Within ML-HSE06 with spin–orbit coupling, an Al0.75Ga0.25As0.375Sb0.625/InP heterostructure, pseudomorphic on InP(001) is found to have an estimated energy gap of InP of 1.4 eV.

thortveitite-type copper(II) pyroarsenate was studied in ML-hybrid DFT (HSE06), where its clamped-ion polarisability equals 14 Å³ per formula unit.